Estimated by a model fitted to DFT

* AlN, Ti–Mn defect pair (Ti<sub>Al</sub>–Mn<sub>Al</sub>): estimated HSE06 (remark: shallow levels aren't counted) (1+/2+) level relative to the valence band maximum 0.74 eV
* molybdenite (MoS<sub>2</sub>) in P6<sub>3</sub>/mmc, #194, Ni–F defect pair (Ni<sub>i</sub>–F<sub>S</sub>): ML-estimated HSE06 (remark: shallow levels aren't counted) (0/1+) level relative to the valence band maximum 0.62 eV
* ZrSiO4 in I41/amd, Al on Si's site next to Ca on Si's site: ML-estimated HSE06 (remark: shallow levels aren't counted) (1-/0) level relative to the valence band maximum 1.14 eV
* α-Al<sub>2</sub>O<sub>3</sub>, Ta–C defect pair (Ta<sub>Al</sub>–C<sub>Al</sub>): ML-predicted HSE06 (remark: shallow levels aren't counted) (3-/2-) level relative to the valence band maximum 6.23 eV
* MgO in Fm-3m, Mn on Mg's site next to interstitial H: ML-HSE06 (remark: shallow levels aren't counted) (0/1+) level relative to the valence band maximum 4.53 eV
* ordered Hf<sub>0.5</sub>Zr<sub>0.5</sub>O<sub>2</sub> in Pc, #7, K–S defect pair (K<sub>i</sub>–S<sub>O</sub>), ordered mixed crystal: ML-estimated HSE06 (remark: shallow levels aren't counted) (1-/1+) level relative to the valence band maximum 5.18 eV
* HfO<sub>2</sub> in Pca2<sub>1</sub>, #29, H–Re defect pair (H<sub>i</sub>–Re<sub>Hf</sub>): ML-estimated HSE06 (remark: shallow levels aren't counted) (1-/0) level relative to the valence band maximum 4.15 eV
* Ge, F–Bi defect pair (F<sub>Ge</sub>–Bi<sub>Ge</sub>): ML-predicted HSE06 (remark: shallow levels aren't counted) (1-/0) level relative to the valence band maximum 0.65 eV
* monoclinic ZrO2 in P21/c, As on Zr's site next to Ba on Zr's site: estimated HSE06 (remark: shallow levels aren't counted) (3-/1-) level relative to the valence band maximum 3.65 eV
* diamond cubic Si in Fd-3m, Cl on Si's site next to Pt on Si's site: surrogate HSE06 (remark: shallow levels aren't counted) (1+/2+) level relative to the valence band maximum 0.47 eV
* α-quartz SiO<sub>2</sub> in P3<sub>2</sub>21, #154, O–Cu defect pair (O<sub>i</sub>–Cu<sub>i</sub>): estimated HSE06 (remark: shallow levels aren't counted) (1-/0) level relative to the valence band maximum 3.94 eV
* 4H-SiC in P6<sub>3</sub>mc, #186, S–Mg defect pair (S<sub>C</sub>–Mg<sub>Si</sub>): ML-predicted HSE06 (remark: shallow levels aren't counted) (0/1+) level relative to the valence band maximum 0.34 eV
* hexagonal BN, Ti–Mg defect pair (Ti<sub>B</sub>–Mg<sub>B</sub>): ML-predicted HSE06 (remark: shallow levels aren't counted) (0/1+) level relative to the valence band maximum 1.22 eV
* InP, Mn–Sn defect pair (Mn<sub>i</sub>–Sn<sub>In</sub>): ML-estimated HSE06 (remark: shallow levels aren't counted) (1+/2+) level relative to the valence band maximum 0.67 eV
* tetragonal GeO<sub>2</sub>, Ga–Cd defect pair (Ga<sub>Ge</sub>–Cd<sub>Ge</sub>): estimated HSE06 (remark: shallow levels aren't counted) (0/1+) level relative to the valence band maximum 0.11 eV
* rutile SnO2 in P42/mnm, As on O's site next to Ti on Sn's site: ML-estimated HSE06 (remark: shallow levels aren't counted) (5+/6+) level relative to the valence band maximum 0.01 eV
* GaN, Hf–Cl defect pair (Hf<sub>Ga</sub>–Cl<sub>N</sub>): ML-estimated HSE06 (remark: shallow levels aren't counted) (1+/3+) level relative to the valence band maximum 2.39 eV
* InGaZnO<sub>4</sub> in P2/m, #10, F–Ba defect pair (F<sub>i</sub>–Ba<sub>Zn</sub>), ordered mixed crystal: estimated HSE06 (remark: shallow levels aren't counted) (1-/0) level relative to the valence band maximum 0.99 eV
* zinc-blende CdTe in F-43m, K on Cd's site next to P on Te's site: estimated HSE06 (remark: shallow levels aren't counted) (2-/0) level relative to the valence band maximum 0.62 eV
* tungstenite (WS<sub>2</sub>) in P6<sub>3</sub>/mmc, #194, Fe–O defect pair (Fe<sub>i</sub>–O<sub>S</sub>): ML-HSE06 (remark: shallow levels aren't counted) (1+/2+) level relative to the valence band maximum 0.28 eV
* tetragonal SrTiO3 in I4/mcm, Al on Sr's site next to La on Ti's site: ML-estimated HSE06 (remark: shallow levels aren't counted) (1+/2+) level relative to the valence band maximum 0.64 eV
* 2H-WSe<sub>2</sub>, Li–Cl defect pair (Li<sub>i</sub>–Cl<sub>Se</sub>): ML-predicted HSE06 (remark: shallow levels aren't counted) (0/1+) level relative to the valence band maximum 1.32 eV
* anatase TiO<sub>2</sub> in I4<sub>1</sub>/amd, #141, Y–Si defect pair (Y<sub>Ti</sub>–Si<sub>Ti</sub>): surrogate HSE06 (remark: shallow levels aren't counted) (1-/0) level relative to the valence band maximum 1.11 eV
* hexagonal La<sub>2</sub>O<sub>3</sub> in P-3m1, #164, Ni–Zn defect pair (Ni<sub>i</sub>–Zn<sub>La</sub>): ML-HSE06 (remark: shallow levels aren't counted) (3-/1-) level relative to the valence band maximum 4.72 eV